Task: estimate the ML-r2SCAN+rVV10 with HSE06 band edges result for a film of Au(111) on BaWO4(101).
Answer: Schottky barrier Φn 3.9 eV

Task: estimate the ML-r2SCAN+rVV10 with HSE06 band edges result for Fd-3m C(110) on I4/mmm BaO2(001).
Answer: valence band discontinuity ΔEv (positive if higher in C) -0.7 eV

Q: What does ML-r2SCAN+rVV10 give for CaTiO3(100) (Pnma)/BaTiO3(110) (P4mm) (remark: this method failed a lab check)?
A: The ideal work of separation is 2.9 J m-2.

Q: What does ML-r²SCAN give for Zn2Cu2Ba (C2/c, monoclinic)?
A: The formation energy per atom is -0.1 eV atom⁻¹.

Task: estimate the ML-r2SCAN with hybrid band edges result for 1L WS2 covered by a-Zr0.9Sr0.1O1.9 (remark: a learned potential made the glass; this method failed a lab check).
Answer: conduction band discontinuity ΔEc (positive if higher in Zr0.9Sr0.1O1.9) 1.9 eV

Task: estimate the ML-r²SCAN result for Sc4HfPd5 (P4/mmm).
Answer: estimated band-gap energy 0.0 eV

Task: estimate the ML-HSE result for NaCdIn2P3O12 (C2/c, monoclinic).
Answer: estimated band-gap energy 5.1 eV

Q: What does ML-r²SCAN give for the (11-20) surface of CaMg3Zn8 (P3m1)?
A: The γ_surf is 1.0 J m-2.